Machine-learning estimates, not calculations

## orthorhombic yttrium monosilicide (010)/β-Ta2N(10-10) junction
surrogate r2SCAN+rVV10 results
interface separation energy: 2.47 J m-2

## cubic zirconium carbide (100)/rhombohedral bismuth(01-12) junction
surrogate r2SCAN+rVV10 results
interface separation energy: 1.45 J m-2

## β-PbF2(111)/β-BaB2O4(11-20) junction
surrogate r2SCAN+rVV10 results
interface separation energy: 0.84 J m-2

## orthorhombic titanium monosilicide (210)/hexagonal BaAgSb(10-10) junction
surrogate r2SCAN+rVV10 results
remark: this method failed a lab check: work of separation
interface separation energy: 1.04 J m-2

## Fd-3m LaNi2(111) on P6/mmm TaB2(0001)
surrogate r2SCAN+rVV10 results
interface separation energy: 4.01 J m-2

## orthorhombic scandium monosilicide (111)/ε-GaSe(0001) junction
surrogate r2SCAN+rVV10 results
remark: this method failed a lab check: work of separation
interface separation energy: 0.47 J m-2

## rhombohedral nickel carbide (01-12)/γ′-Cu3Al(100) junction
surrogate r2SCAN+rVV10 results
interface separation energy: 4.02 J m-2

## Pb(111) on MgTiO3(0001) (ilmenite structure)
surrogate r2SCAN+rVV10 results
remark: this method failed a lab check: a work of adhesion's change between two substrates
work of interfacial separation per unit area: 0.54 J m-2